Q: What does ML-r2SCAN give for orthorhombic SnZn$_{3}$Hf$_{12}$ (Pmmm)?
A: The interband ε2 (0.5 eV) is 81.

Task: estimate the ML-r2SCAN result for cubic GaFeIn$_{2}$ (Fm$\bar{3}$m).
Answer: interband ε2 (0.5 eV) 42

Task: estimate the ML-r2SCAN result for rhombohedral Au$_{6}$Ga$_{5}$Mg$_{3}$La$_{10}$ (R$\bar{3}$).
Answer: interband ε2 (0.5 eV) 75

Task: estimate the ML-r2SCAN result for tetragonal ZnBe$_{2}$Rh$_{2}$ (I4/mmm).
Answer: interband ε2 (0.5 eV) 25

Task: estimate the ML-r2SCAN result for orthorhombic Sc$_{2}$GeIr (Cmcm).
Answer: interband ε2 (0.5 eV) 34

Q: What does ML-r2SCAN give for tetragonal Au$_{3}$NiSr$_{2}$Ge$_{4}$ (P$\bar{4}$m2)?
A: The interband ε2 (0.5 eV) is 67.

Q: What does ML-r2SCAN give for orthorhombic Ag$_{2}$PdCa$_{5}$ (Pbam)?
A: The interband ε2 (0.5 eV) is 74.

Q: What does ML-r2SCAN give for tetragonal CuNi$_{3}$Y$_{2}$P$_{4}$ (P$\bar{4}$m2)?
A: The interband ε2 (0.5 eV) is 54.

Q: What does ML-r2SCAN give for tetragonal La$_{2}$Ga$_{3}$FAl$_{4}$ (P$\bar{4}$m2)?
A: The interband ε2 (0.5 eV) is 70.

Q: What does ML-r2SCAN give for tetragonal Sr$_{2}$MgGe$_{3}$Al$_{4}$ (P$\bar{4}$m2)?
A: The interband ε2 (0.5 eV) is 39.

Q: What does ML-r2SCAN give for tetragonal AlInCu$_{2}$Co$_{2}$Ti$_{2}$ (P$\bar{4}$m2)?
A: The interband ε2 (0.5 eV) is 40.

Task: estimate the ML-r2SCAN result for cubic Ni$_{23}$Zr$_{6}$ (Fm$\bar{3}$m).
Answer: interband ε2 (0.5 eV) 96